compound, symmetry, case, functional, antisite pair formation energy (nearby sites) [eV]
alpha-NbPt3, -, "niobium–platinum anti-site defect pair, charge: 0", ML-r²SCAN, 2.23
Pd3AuC, Pm-3m, "palladium–gold anti-site defect pair, charge: 0", ML-r²SCAN, 1.18
RhGe4, P3121, "germanium–rhodium anti-site defect pair, charge: 0", ML-r²SCAN, 2.03
BaSb2O6, P1, "oxygen–barium anti-site defect pair, charge: 0", ML-r²SCAN, 8.23
Mn2NbSe6, C2/m, "Mn and Nb on each other's sites, charge: 0", ML-r2SCAN+rVV10, -0.01
SrZn2Sb2, P-3m1, "zinc–strontium anti-site defect pair, charge: 0", ML-r²SCAN, 2.39
Sr7Ca, P-6m2, "calcium–strontium anti-site defect pair, charge: 0", ML-r²SCAN, -0.16
Hf2Pd3, Fdd2, "palladium–hafnium anti-site defect pair, charge: 0", ML-r²SCAN, 1.75
MnRu3Co4O12, Im-3, "cobalt–ruthenium anti-site defect pair, charge: 0", ML-r2SCAN+U, 0.88
ScCoIrAl, F-43m, "aluminum–scandium anti-site defect pair, charge: 0", ML-r²SCAN, 1.08
KLiZnS2, I-4m2, "potassium–lithium anti-site defect pair, charge: 0", ML-r²SCAN, 2.48
ZrSn3O8, Immm, "tin–zirconium anti-site defect pair, charge: 0", ML-r²SCAN, -0.14
GaSi2, P-3m1, "silicon–gallium anti-site defect pair, charge: 0", ML-r²SCAN, 0.32
Y2VO4(PO4), I-4m2, "P and Y on each other's sites, charge: 0", ML-r²SCAN, 7.02
CaNiIn4, Cmcm, "indium–nickel anti-site defect pair, charge: 0", ML-r²SCAN, 1.53
La6Ge3S14, P3, "germanium–lanthanum anti-site defect pair, charge: 0", ML-r²SCAN, 1.65